Estimates for ideal, clean interfaces

crystal  method  work of separation [J/m²]
WC (11-20)/Ti6O (0001) junction  ML-estimated r2SCAN+rVV10  6.35